ML-r2SCAN on a learned potential's paths predicts that Ga diffusion via vacancies in monoclinic Ca2NiGa10 [P2/m] (path: the easiest) has a migration energy ΔEm of 0.34 eV.
ML-r2SCAN on a learned potential's paths predicts that Al diffusion via vacancies in orthorhombic Al2O2Se [Cmc2_1] (ion charge: 2, path: the easiest) has a migration energy ΔEm of 1.42 eV.
ML-HSE06 on a learned potential's paths gives Sr diffusion via vacancies in monoclinic strontium chromate(VI) (ion charge: 2, path: the easiest) a migration energy ΔEm of 1.83 eV.
ML-r2SCAN on a learned potential's paths predicts that O diffusion via vacancies in rhombohedral Sr4IrO6 [R-3c] (path: the easiest) has a migration energy ΔEm of 1.36 eV.
ML-r2SCAN on a learned potential's paths predicts that Ta migration by the vacancy mechanism in TaVO4 [C2/m] (charge: 2, path: the easiest) has a migration energy ΔEm of 2.51 eV.
ML-r2SCAN on a learned potential's paths predicts that Y hopping between interstitial positions in orthorhombic YMnAlS4 [Imma] (ion charge: 1, path: the easiest) has a migration energy ΔEm of 1.04 eV.
ML-r2SCAN on a learned potential's paths predicts that Y diffusion via vacancies in cubic Y3Sc [Pm-3m] (path: the easiest) has a migration energy ΔEm of 0.58 eV.
ML-r2SCAN+rVV10 on a learned potential's paths gives Ge migration by the vacancy mechanism in Al6Fe5Ge18Pt3 [C2/m] (path: the easiest) a migration energy ΔEm of 0.76 eV.
ML-r2SCAN+rVV10 on a learned potential's paths gives Sn diffusion via vacancies in orthorhombic stannous iodide [Pnma] (ion charge: 2, path: the easiest) a migration energy ΔEm of 0.99 eV.
ML-r2SCAN on a learned potential's paths predicts that Rh migration by the vacancy mechanism in ScRh4S2 [P42/mnm] (path: the easiest) has a migration energy ΔEm of 1.42 eV.
ML-HSE06 on a learned potential's paths predicts that Ag migration by the interstitial mechanism in Li2Ag3Bi5Mo6S4O40 [Cc] (charge: 1, path: the easiest) has a migration energy ΔEm of 0.50 eV.
ML-r2SCAN+U+rVV10 on a learned potential's paths predicts that O diffusion via vacancies in trigonal cadmium peroxide [P-3m1] (ion charge: -2, path: the easiest) has a migration energy ΔEm of 1.08 eV.
ML-HSE06 on a learned potential's paths gives Mg migration by the vacancy mechanism in AgMg2AlTe4 [Pmn21] (charge: 1, path: the easiest) a migration energy ΔEm of 0.72 eV.
ML-HSE06 on a learned potential's paths gives Eu diffusion via vacancies in monoclinic europium(II) thiosilicate [P2_1/m] (ion charge: 2, path: the easiest) a migration energy ΔEm of 1.06 eV.
ML-r2SCAN on a learned potential's paths gives Au migration by the vacancy mechanism in Au7Ag [Fm-3m] (path: the easiest) a migration energy ΔEm of 0.53 eV.
ML-r2SCAN+rVV10 on a learned potential's paths predicts that S hopping between interstitial positions in monoclinic Bi2Ge3S6 [C2/m] (path: the easiest) has a migration energy ΔEm of 0.65 eV.
ML-r2SCAN on a learned potential's paths predicts that Si hopping between interstitial positions in tetragonal PtSi2 [I4/mmm] (path: the easiest) has a migration energy ΔEm of 0.36 eV.
ML-HSE06 on a learned potential's paths predicts that S diffusion via vacancies in cubic ordered BeSe0.25S0.75 [P-43m] (ion charge: -2, path: the easiest) has a migration energy ΔEm of 2.23 eV.
ML-r2SCAN on a learned potential's paths gives Pd diffusion via vacancies in cubic Sn2PPd [Fm-3m] (path: the easiest) a migration energy ΔEm of 1.24 eV.
ML-r2SCAN+U on a learned potential's paths gives Zn migration by the interstitial mechanism in Zn2MnTa2O8 [C2/c] (charge: 2, path: the easiest) a migration energy ΔEm of 0.87 eV.
ML-r2SCAN on a learned potential's paths gives O diffusion via vacancies in monoclinic yttrium(III) phosphate [C2/c] (ion charge: -2, path: the easiest) a migration energy ΔEm of 0.63 eV.
ML-HSE06 on a learned potential's paths gives Mg hopping between interstitial positions in triclinic MgNb2F12 [P-1] (ion charge: 2, path: the easiest) a migration energy ΔEm of 1.40 eV.
ML-r2SCAN+rVV10 on a learned potential's paths predicts that Mg diffusion via vacancies in cubic Mg3CaS4 [P-43m] (ion charge: 2, path: the easiest) has a migration energy ΔEm of 0.74 eV.
ML-r2SCAN on a learned potential's paths predicts that S migration by the vacancy mechanism in NaS3 [P21/c] (charge: -2, path: the easiest) has a migration energy ΔEm of 0.53 eV.
ML-HSE06 on a learned potential's paths gives Y migration by the vacancy mechanism in YVO4 [I41/a] (charge: 3, path: the easiest) a migration energy ΔEm of 2.81 eV.
ML-HSE06 on a learned potential's paths gives Li hopping between interstitial positions in tetragonal lithium aluminum diselenide [I-42d] (ion charge: 1, path: the easiest) a migration energy ΔEm of 0.37 eV.
ML-HSE06 on a learned potential's paths gives O diffusion via vacancies in rhombohedral Ba4TiO6 [R-3c] (ion charge: -2, path: the easiest) a migration energy ΔEm of 0.49 eV.
ML-HSE06 on a learned potential's paths predicts that Ba hopping between interstitial positions in orthorhombic BaBiO(BO3) [Pnma] (ion charge: 2, path: the easiest) has a migration energy ΔEm of 0.16 eV.
ML-r2SCAN on a learned potential's paths gives La migration by the interstitial mechanism in LaMoAsO [P4/nmm] (path: the easiest) a migration energy ΔEm of 1.45 eV.
ML-HSE06 on a learned potential's paths gives Dy diffusion via vacancies in cubic Dy3Al5O12 [Ia-3d] (ion charge: 3, path: the easiest) a migration energy ΔEm of 3.05 eV.
ML-r2SCAN on a learned potential's paths predicts that Al migration by the interstitial mechanism in YAl2Si2 [P-3m1] (path: the easiest) has a migration energy ΔEm of 0.70 eV.
ML-HSE06 on a learned potential's paths predicts that Sr migration by the vacancy mechanism in Sr3In2O6 [I4/mmm] (charge: 2, path: the easiest) has a migration energy ΔEm of 0.84 eV.